# Learned estimates of DFT results for real and hypothetical materials (not simulated directly)

Formula, Method, Remark, CBO (second layer − the first layer) [eV]
HgCdTe (Hg content 50%)/InGaSb (In content 75%) interface (substrate: Hg0.5Zn0.5Te(110)), ML-HSE06 with spin–orbit coupling, this method failed a lab check, 0.10